Calculated results with some random noise added

- baddeleyite-type HfO2, Nb_Hf-Si_Hf pair: approximate HSE06 E_bind for EF at midgap (positive means attraction) 0.02 eV
- HfZrO4 (Pc), Mg_Hf-Sr_Hf pair, chemically ordered alloy: approximate HSE06 (remark: the host may rearrange around Mg_Hf–Sr_Hf(+1); the host may rearrange around Mg_Hf(+1); a lower state of Mg_Hf(+1) may be missing) E_bind for Mg_Hf^+1 + Sr_Hf^0 → (Mg_Hf-Sr_Hf)^+1 (positive means attraction) 1.22 eV